Estimates, from a fitted model

For each compound: ML-estimated Debye characteristic temperature [kelvin]; ML-estimated enthalpy of formation [eV/atom]; ML-estimated volume per atom [Å³ per atom]
SrAu6: 180 -0.29 20.2
V0.92Ta0.08: 350 -0.06 14.16
PtAu2: 200 0.02 16.20
niobium ruthenium osmium germanide (Nb20.4Ru5.415Os0.285Ge3.9): 410 -0.34 16.61
Ti-Sn-Ru compound TiSnRu2: 440 -0.65 15.08
HfCo2CuSi4Ru2: 420 -0.59 13.14
KO9Rb2Se2Ti: 320 -1.86 16.41
FeHoNO: 380 -1.99 12.73
Ba0.42Ni4Sb5.5Sn6.5: 270 -0.27 22.6
barium chromium sulfide (BaCr2S4): 300 -1.38 20.7
Na3Zn2SbO6: 480 -1.87 11.17
AgGe2Pd: 250 -0.20 17.10
scandium palladium phosphide (ScPdP): 390 -1.29 15.69
Zr-Al compound ZrAl12: 450 -0.18 17.30
GdTaS2O8: 350 -2.40 13.07
lutetium vanadium manganese silicide (Lu0.93V0.07MnSi): 330 -0.61 17.47
Ce-Al-Fe compound CeAl8Fe2: 460 -0.37 16.34
rhenium phosphide (Re7P3): 400 -0.27 13.75
AsHfS: 340 -1.31 18.32
sodium lanthanum oxide (NaLaO2) (Pbca, #61): 380 -2.97 15.80
Ru2Si2H2Fe2O: 460 -0.57 10.07
Rh-Pb compound Rh1.88Pb1.12: 220 -0.13 17.23
Zn3Sn2Ni2: 310 -0.23 15.99
AuGe4Lu: 250 -0.35 19.62